Approximate values: calculated results with some random noise added.

The predicted binding energy (positive if they attract) (between neutral defects) for the (S_O + Va_O) complex in alpha-quartz silicon(IV) oxide, using approximate HSE06, is 0.5 eV.
Within the approximate HSE06 approximation, the binding energy (positive if they attract) (between neutral defects) for the (H_i + O_i) complex in monoclinic hafnium(IV) oxide (P2_1/c) takes the value 3.12 eV.
The binding energy (positive if they attract) (between neutral defects) that approximate HSE06 assigns to the (La_Hf + La_Hf) complex in hafnium zirconate (HfZrO4) (Pc, an ordered alloy) (remark: the host may rearrange around La_Hf–La_Hf(0); La_Hf–La_Hf can rearrange into a lower defect) is about 0.6 eV.
Here the binding energy (positive if they attract) (between neutral defects) for O on C's site next to Sn on C's site in C (Fd-3m) is given by approximate HSE06 as 3.1 eV.
The binding energy (positive if they attract) (between neutral defects) for the (W_Hf + Va_O) complex in m-hafnium(IV) oxide, according to approximate HSE06, is 1.1 eV.
For reference, the approximate HSE06 binding energy (positive if they attract) (between neutral defects) for Si on Al's site next to interstitial H in theta-Al2O3 (C2/m) is 3.7 eV.
